ML-r²SCAN+D3 predicts that a-Sb<sub>33</sub>Se<sub>67</sub> (at.%) (remark: a learned potential made the glass) has a predicted band gap E<sub>g</sub> excluding band-tail states of 1.08 eV.

ML-r2SCAN gives a-Ga<sub>0.91</sub>Ta<sub>0.09</sub>O<sub>1.429</sub>N<sub>0.108</sub> (remark: a learned potential made the glass) a predicted band gap including tail states of 3.02 eV.

ML-r²SCAN+D3 gives a-Ge<sub>23</sub>Si<sub>20</sub>As<sub>22</sub>Te<sub>26</sub>Se<sub>9</sub> (at.%) (remark: a learned potential made the glass) a predicted band gap E<sub>g</sub> excluding band-tail states of 1.23 eV.

ML-r²SCAN+D3 gives amorphous Ge7Ga4Se69S20 (remark: a learned potential made the glass) a predicted band gap E<sub>g</sub> excluding band-tail states of 1.65 eV.